compound; symmetry; case; method; remark; result
In0.125Al0.375Ga0.5N/Ga0.6875Al0.3125N heterojunction, (0001) orientation, at the in-plane lattice constant of GaN; -; -; ML-HSE06 + SOC; this method failed a lab check; hole barrier from the first layer into the second layer 0.12 eV
Zr3O3N2; No. 8; Al substitutional on Zr; ML-r²SCAN with HSE06 band edges; further charges may be stable; acceptor level (0/1-) above E_v 0.48 eV
Li2Ba2US5; No. 12; -; ML-r²SCAN and r²SCAN+rVV10; -; high-frequency dielectric constant ε_∞ 5.15
amorphous B-W-Pb (8 at.% W and 5 at.% Pb, balance B); -; -; ML-r²SCAN; a learned potential made the glass; energy of formation from the elements 0.11 eV per atom
Mg2ZrO4; No. 55; O diffusion via vacancies, ion charge: -2, path: the easiest; ML-r²SCAN on a learned potential's paths; -; migration energy 0.81 eV
amorphous Si57B36Al7 oxide; -; -; ML-r²SCAN with HSE06's shift; "a learned potential made the glass; this method failed a lab check"; estimated Tauc gap 7.92 eV
Cu2Cr3AsS8; R-3m; (01-12) surface; ML-r²SCAN; -; H adsorption energy (r2SCAN) -0.51 eV
β-AlGa0.5In0.5O3/β-Al1.25In0.25Ga0.5O3 heterojunction, (−201) orientation, at the in-plane lattice constant of β-Al0.75In0.25GaO3; -; -; an ML model of a dielectric-dependent hybrid + SOC; this method failed a lab check; electron barrier from the first layer into the second layer 0.45 eV
cubic GeTe(100) on a perovskite CaSnO3(010) substrate; -; -; ML-r²SCAN+rVV10; this method failed a lab check; work per unit area to separate the interface into two free surfaces 1.05 J/m²
PuNp3Br9Cl3; P21/m; -; ML-r²SCAN+rVV10; without LO-TO splitting; maximum zone-center phonon frequency (no LO-TO splitting) 220 1/cm
amorphous Si-Se-Te (32 at.% Se and 22 at.% Te, balance Si); -; -; ML-r²SCAN with HSE06's shift; "a learned potential made the glass; this method failed a lab check"; estimated Tauc gap 1.68 eV
amorphous silicon magnesium scandium oxide (Mg/(Si+Mg+Sc) = 0.36, Sc/(Si+Mg+Sc) = 0.19); -; -; ML-r²SCAN+rVV10; a learned potential made the glass; energy of formation from the elements -3.14 eV per atom
amorphous Se-As-In (31 at.% As and 19 at.% In, balance Se); -; -; ML-r²SCAN+rVV10; a learned potential made the glass; tensile modulus 25.2 GPa
cubic ScPt(111) deposited on cubic CdS(111)A; -; -; ML-r²SCAN+rVV10 with HSE06 band edges; this method failed a lab check; n-type Schottky barrier height 0.13 eV
Al0.0625In0.9375As/AlAs heterojunction, (001) orientation, at the in-plane lattice constant of InAs; -; -; ML-HSE06 + SOC; this method failed a lab check; hole barrier from the first layer into the second layer 0.16 eV
RaSr3Zr6SeO19; No. 14; -; ML-r²SCAN; -; compression modulus 130 GPa
La4Rh2Ag5; No. 10; -; ML-r²SCAN; -; shear elastic modulus 18.8 GPa
tetragonal TlInSe2(211) on a chalcopyrite CaGeN2(110) substrate; -; -; ML-r²SCAN+rVV10; this method failed a lab check; work per unit area to separate the interface into two free surfaces 0.84 J/m²
V4Co5As5; I-4; -; ML-r²SCAN; without LO-TO splitting; maximum zone-center phonon frequency (no LO-TO splitting) 347 1/cm
Ir10Au22Be15(001) slab; No. 139; -; ML-r²SCAN; -; WF 4.94 eV
CoNbGa; No. 194; -; ML-GGA-PBEsol; -; compression modulus 202 GPa
BiAlCl6; No. 146; -; ML-r²SCAN; -; estimated bandgap energy 4.14 eV
B1 AlN(001) slab; -; -; ML-r²SCAN; -; surface energy γ 1.78 J/m²
amorphous Se-As-Ge (25 at.% As and 16 at.% Ge, balance Se); -; -; ML-r²SCAN with HSE06's shift; "a learned potential made the glass; this method failed a lab check"; estimated Tauc gap 1.62 eV